Learned estimates of DFT results for real and hypothetical materials:

La2RhCu4P3 in #115 by ML-r2SCAN -> imaginary part of the dielectric function at 633 nm 18.0
Rb2NaGaO3 in C2/m by ML-r2SCAN -> n-type DOS effective mass 0.39 m0
Ba2NiAu2 in #127 by ML-r2SCAN -> 11 component of the elastic stiffness tensor in Voigt notation 64 GPa
Mn2RhSn in #164 by ML-r2SCAN -> mass per unit volume 8.51 g/cm3
Ba2LaInSe4 in #10 by ML-r2SCAN+SOC -> valence-band linear Rashba/Dresselhaus spin-splitting coefficient 0.0000 eV Å
V2GaFe2Si in #189 by ML-r2SCAN -> ρλ 25.6 ×10⁻¹⁶ Ω m²
Sc3MgV2 in #123 by ML-r2SCAN -> imaginary part of the dielectric function at 633 nm 17.3
La2Pt4Ag3 in #64 by ML-r2SCAN -> ε2 at 5 eV excluding the intraband (Drude) term 7.25